# Output of a DFT surrogate for materials that may not exist (not calculations)

ML-r2SCAN+U shifted to the HSE06 gap run on BeCoTeO₄ (No. 63) finished: long-wavelength Δn = 0.173
ML-r2SCAN+rVV10 shifted to the HSE06 gap run on AsSBr (No. 156) finished: long-wavelength Δn = 0.47
ML-r2SCAN shifted to the HSE06 gap run on K(ClF5)2(HF2) (I4/mcm) finished: long-wavelength Δn = 0.052
ML-r2SCAN+U shifted to the HSE06 gap run on MgSb4O12 (P1) finished: long-wavelength Δn = 0.103
ML-r2SCAN shifted to the HSE06 gap run on YAg₃I₂Br₂O (No. 12) finished: long-wavelength Δn = 0.067
ML-r2SCAN+rVV10 shifted to the HSE06 gap run on C₁₆H₁₂ClN₃S (No. 2) finished: long-wavelength Δn = 0.46
ML-r2SCAN+rVV10 shifted to the HSE06 gap run on LiAlSiTe₄ (No. 82) finished: long-wavelength Δn = 0.0248
ML-r2SCAN shifted to the HSE06 gap run on KBiMn₂S₃ (No. 2) finished: long-wavelength Δn = 0.43
ML-r2SCAN shifted to the HSE06 gap with spin–orbit coupling run on NaTlIn₂I₄ (No. 23) finished: long-wavelength Δn = 0.086
ML-r2SCAN+U shifted to the HSE06 gap run on Cr₆Ag₆Au₅O₁₄F₅ (No. 4) finished: long-wavelength Δn = 0.146
ML-r2SCAN+rVV10 shifted to the HSE06 gap run on BaCaMnTe₃ (No. 63) finished: long-wavelength Δn = 0.042
ML-r2SCAN shifted to the HSE06 gap run on Cs₃Zn₂NbSe₆ (No. 164) finished: long-wavelength Δn = 0.43
ML-r2SCAN+U shifted to the HSE06 gap run on V4MoS8O4 (P1) finished: long-wavelength Δn = 0.70
ML-r2SCAN shifted to the HSE06 gap run on SrHo₂ZnO₅ (No. 62) finished: long-wavelength Δn = 0.0199
ML-r2SCAN shifted to the HSE06 gap run on KCa₃SbO₆ (No. 167) finished: long-wavelength Δn = 0.0172
ML-r2SCAN+rVV10 shifted to the HSE06 gap run on Sr₆CaZr(BO₃)₆ (No. 148) finished: long-wavelength Δn = 0.0163